crystal & space group & system & functional & ionization potential [eV] \\
\hline
SnTe(100) surface & Pnma & from the bulk band edges & ML-HSE06 & 4.37 \\